1. amorphous Sb28Se34Ge38: ML-r2SCAN+rVV10 (remark: a learned potential made the glass) Young's modulus of elasticity 32.8 GPa
2. NbIr2 in Fd-3m, Ir and Nb on each other's sites, charge: 0: ML-DFT-r2SCAN formation energy of a close antisite pair 1.68 eV
3. MgCoSi4Pd4Pt2 in R-3m, #166: ML-DFT-r2SCAN shear elastic modulus 48.1 GPa
4. amorphous 81SiO2–19MgO (mol%): an ML model of a learned potential mass density (ρ) 2.29 g cm⁻³
5. In0.375Al0.4375Ga0.1875N/In0.25Ga0.75N on In0.1875Al0.8125N(0001): ML-HSE06 with spin–orbit coupling (remark: this method failed a lab check) valence band offset ΔEv (positive if lower in the second layer) -0.08 eV
6. CoNbO4 in C2/m, #12, N at the O position: ML-DFT-HSE06 (remark: further charges may be stable) transition level ε(+/0) measured from the VBM 0.64 eV
7. CsNaAgF6 in C2, #5: ML-DFT-r2SCAN (remark: without LO-TO splitting) highest-frequency Γ mode without LO–TO splitting 543 cm⁻¹
8. baddeleyite-type HfO2(001) covered by CuPd(110): ML-r2SCAN+rVV10 with HSE06 band edges barrier height ΦBn 2.03 eV
9. amorphous Mo49Si31B20: ML-DFT-r2SCAN (remark: a learned potential made the glass) mass density (ρ) 7.35 g cm⁻³
10. La10IrAl3 in P6_3/mmc, #194, Al/La site exchange, charge: 0: ML-DFT-r2SCAN formation energy of a close antisite pair 1.00 eV
11. In0.1875Al0.0625Ga0.75As/InGaAs (In content 37.5%) heterojunction, (110) orientation, at the in-plane lattice constant of GaAs: ML-HSE06 with spin–orbit coupling (remark: this method failed a lab check) conduction band offset ΔEc (positive if lower in the first layer) -0.18 eV
12. Se11H12Cl2N2OS2 in P-1, #2: ML-DFT-HSE06 predicted band gap Eg 2.46 eV